Estimates for ideal, clean interfaces

With ML-predicted r2SCAN+rVV10, we obtain for Pd₃S(110)/SrRuO₃(100) a work of separation of 1.98 J/m². Calculations on C2/m MgV2O6(001) on I41/a BaAu2O4(110) with ML-predicted r2SCAN+rVV10 yield a work of separation of 0.77 J/m². Calculations on P63/mmc AuSn(10-10) on Fm-3m MgO(100) with ML-predicted r2SCAN+rVV10 (remark: this method failed a lab check: work of separation) yield a work of separation of 0.41 J/m². Calculations on a TiAl(101)/Si-terminated caesium chloride-type RuSi(111) stack with ML-predicted r2SCAN+rVV10 (remark: this method has passed no lab check, and failed one on pairs that react) yield a work of separation of 3.29 J/m². Calculations on I4/mmm Pt2Si(101) on R-3m CsICl2(10-11) with ML-predicted r2SCAN+rVV10 (remark: this method failed a lab check: work of separation) yield a work of separation of 1.16 J/m². Calculations on a Ta(110)/TiAl-terminated antiperovskite-type Ti₃AlC(001) stack with ML-predicted r2SCAN+rVV10 (remark: this method has passed no lab check, and failed one on pairs that react) yield a work of separation of 3.58 J/m². With ML-predicted r2SCAN+rVV10, we obtain for NaI(100)/BaGeO₃(001) a work of separation of 0.49 J/m². With ML-predicted r2SCAN+rVV10, we obtain for Fd-3m LuIr2(110) on Fm-3m MgO(100) (remark: this method failed a lab check: work of separation) a work of separation of 1.32 J/m².